{"compound": "orthorhombic cobalt sulfate (CoSO₄)", "space_group": "Pnma", "method": "ML-r2SCAN+U", "elastic constant (C33) [GPa]": 132}
{"compound": "orthorhombic C₃Cd₂Cs", "space_group": "Cmc2₁", "method": "ML-r2SCAN meta-GGA", "elastic constant (C33) [GPa]": 85}